At the ML model of a calculation of effective masses (r2SCAN on HSE06's structure, without spin-orbit coupling) level, Mg₄P₆N₁₂Te (P1̄) shows a mean hole effective mass mh* of 3.4 m_0.
At the ML-r2SCAN+rVV10 level, CsInSb (C2/m) shows a hole effective mass mp* of 0.50 m_0.